Estimates, from a fitted model

Columns: ML-estimated band gap [electron volts]; ML-estimated volume per atom [Å³ per atom]
InLiO6Te2 [No. 61], 4.1 14.31
RbHgSb0.9As0.1Se3, 1.7 30.8
samarium indium iron sulfide Sm3InFeS7, 1.3 21.8
SrVO4, 2.8 14.43
CeGe2S7Tl2, 2.1 25.9
ytterbium scandium sulfide YbScS3 [No. 62], 1.8 20.9
cadmium tin sulfide Cd0.71Sn0.29S, 1.9 22.5
Li2PI3O11, 4.0 13.88